Rough figures, taken from calculations and perturbed at random.

For the complex binding energy for Sc_{Hf}^-1 + Ta_{Hf}^-3 → (Sc_{Hf}-Ta_{Hf})^-4 (isolated defects minus complex) for Sc on Hf's site next to Ta on Hf's site in HfO2 (Pca21) (remark: some electrons of Sc_Hf–Ta_Hf(-4) may be the host's own; some electrons of Ta_Hf(-3) may be the host's own), the approximate DFT-HSE06 value is about -0.29 eV.
What does approximate DFT-HSE06 give for the complex binding energy for V_{C}^-1 + V_{C}^0 → (V_{C}-V_{C})^-1 (isolated defects minus complex) of the divacancy (VC–VC) in cubic diamond (C)? 4.23 eV.
For a sulfur–carbon defect pair (SGe–CGe) in diamond-cubic Ge, the approximate DFT-r2SCAN complex binding energy for C_{Ge}^0 + S_{Ge}^+1 → (C_{Ge}-S_{Ge})^+1 (isolated defects minus complex) is 0.43 eV.
For C on Al's site next to Zn on Al's site in α-Al2O3 (R-3c), the complex binding energy for C_{Al}^-1 + Zn_{Al}^-1 → (C_{Al}-Zn_{Al})^-2 (isolated defects minus complex) expected from approximate DFT-r2SCAN is about -0.03 eV.
Using approximate DFT-r2SCAN, we find that the complex binding energy for Mg_{Hf}^-2 + Zr_{Hf}^0 → (Mg_{Hf}-Zr_{Hf})^-2 (isolated defects minus complex) for Mg on Hf's site next to Zr on Hf's site in HfO2 (Pca21) is -0.12 eV.
We report the approximate DFT-r2SCAN complex binding energy for P_{C}^+1 + C_{i}^0 → (P_{C}-C_{i})^+1 (isolated defects minus complex) for a carbon–phosphorus defect pair (C_{i}–P_{C}) in 4H-SiC as about 0.05 eV.
For a hydrogen–fluorine defect pair (H_{i}–F_{O}) in MgO (Fm-3m, #225), the complex binding energy for F_{O}^+1 + H_{i}^-1 → (F_{O}-H_{i})^0 (isolated defects minus complex) expected from approximate DFT-HSE06 is 1.57 eV.
At the approximate DFT-r2SCAN level, the complex binding energy for V_{O}^+2 + V_{O}^+2 → (V_{O}-V_{O})^+4 (isolated defects minus complex) for an oxygen divacancy (VO–VO) in rhombohedral LaAlO3 (R-3c, #167) is -0.01 eV.
